Predictions of a model fitted to DFT for real and hypothetical materials.

Formula, Functional, Result
"CdTe–Hg0.3125Mg0.6875Se0.3125Te0.6875 heterointerface, (001) orientation, at the in-plane lattice constant of CdTe", ML-HSE06 with spin–orbit coupling, estimated energy gap of Hg0.3125Mg0.6875Se0.3125Te0.6875 1.4 eV
"In0.8125Ga0.1875As0.6875P0.3125–In0.6875Al0.125Ga0.1875As0.75Sb0.25 heterointerface, (110) orientation, at the in-plane lattice constant of InP", ML-HSE06 with spin–orbit coupling, estimated energy gap of In0.6875Al0.125Ga0.1875As0.75Sb0.25 0.44 eV